Estimates for ideal, clean interfaces

ML-estimated r2SCAN+rVV10 run on Fd-3m HfW2(100) on P-4m2 Si3Ge(112) [diamond structure (110)] (remark: this method failed a lab check: work of separation) finished: work of separation = 4.6 J/m²
ML-estimated r2SCAN+rVV10 run on C49 zirconium disilicide (001)/cubic TiRu (111) finished: work of separation = 4.1 J/m²
ML-estimated r2SCAN+rVV10 run on sodium (110) on a lithium aluminate (100) (γ-LiAlO2 structure) substrate (remark: this method failed a lab check: a work of adhesion's change between two substrates) finished: work of separation = 0.3 J/m²
ML-estimated r2SCAN+rVV10 run on cementite-type Cr3C (001)/rhombohedral strontium nitride bromide (0001) (remark: this method failed a lab check: work of separation) finished: work of separation = 0.7 J/m²
ML-estimated r2SCAN+rVV10 run on cubic SrPd2 (111)/trigonal CaMg2Sb2 (0001) (remark: this method failed a lab check: work of separation) finished: work of separation = 1.4 J/m²
ML-estimated r2SCAN+rVV10 run on hexagonal PtSb (10-10)/cubic cesium chloride (100) (remark: this method failed a lab check: work of separation) finished: work of separation = 0.2 J/m²
ML-estimated r2SCAN+rVV10 run on tetragonal FeNi (101)/cubic silicon (111) (remark: this method failed a lab check: work of separation) finished: work of separation = 3.3 J/m²
ML-estimated r2SCAN+rVV10 run on pyrochlore bismuth ruthenate (100)/tetragonal niobium phosphide (001) finished: work of separation = 4 J/m²
ML-estimated r2SCAN+rVV10 run on D0a Cu3Al (001)/L12-ordered CuAu3 (111) finished: work of separation = 2.8 J/m²
ML-estimated r2SCAN+rVV10 run on strontium (001) on a N-terminated Ti3AlN (001) (antiperovskite structure) substrate (remark: this method has passed no lab check, and failed one on pairs that react) finished: work of separation = 1.1 J/m²
ML-estimated r2SCAN+rVV10 run on tetragonal niobium phosphide (001)/cubic gallium phosphide (110) (remark: this method failed a lab check: work of separation) finished: work of separation = 2.7 J/m²
ML-estimated r2SCAN+rVV10 run on Fm-3m CaF2(110) on C2/m MgV2O6(10-1) finished: work of separation = 0.7 J/m²
ML-estimated r2SCAN+rVV10 run on cubic iron(II,III) oxide (110)/cubic cadmium sulfide (110) (remark: this method failed a lab check: work of separation) finished: work of separation = 1 J/m²
ML-estimated r2SCAN+rVV10 run on tetragonal niobium phosphide (001)/trigonal zirconium ditelluride (0001) finished: work of separation = 1.9 J/m²
ML-estimated r2SCAN+rVV10 run on AgMg (110) on a Sr-terminated strontium stannate (010) (orthorhombic perovskite structure) substrate (remark: this method failed a lab check: a work of adhesion's change between two substrates) finished: work of separation = 1 J/m²
ML-estimated r2SCAN+rVV10 run on tetragonal titanium aluminide (001)/monoclinic bismuth diselenide (100) (remark: this method failed a lab check: work of separation) finished: work of separation = 3.8 J/m²
ML-estimated r2SCAN+rVV10 run on P63/mmc AuSn(10-10) on Pm-3m YMg(100) finished: work of separation = 2.8 J/m²
ML-estimated r2SCAN+rVV10 run on A15 tungsten (110)/orthorhombic lithium triborate (100) (remark: this method failed a lab check: work of separation) finished: work of separation = 1.3 J/m²
ML-estimated r2SCAN+rVV10 run on body-centered cubic vanadium (110)/orthorhombic Sr2In2O5 (100) (remark: this method failed a lab check: work of separation) finished: work of separation = 4 J/m²
ML-estimated r2SCAN+rVV10 run on P63/mmc Tm(0001) on P6/mmm LaZn5(0001) finished: work of separation = 3 J/m²
ML-estimated r2SCAN+rVV10 run on D019 trititanium aluminide (20-21)/hexagonal molybdenum monocarbide (11-20) finished: work of separation = 5.3 J/m²
ML-estimated r2SCAN+rVV10 run on B2 PrCd (111)/t-ZrO2 (001) (remark: this method failed a lab check: work of separation) finished: work of separation = 1.3 J/m²
ML-estimated r2SCAN+rVV10 run on cubic scandium trialuminide (111)/cubic aluminum arsenide (110) (remark: this method failed a lab check: work of separation) finished: work of separation = 1.4 J/m²
ML-estimated r2SCAN+rVV10 run on trigonal hafnium ditelluride (0001)/orthorhombic nickel monosilicide (001) finished: work of separation = 0.7 J/m²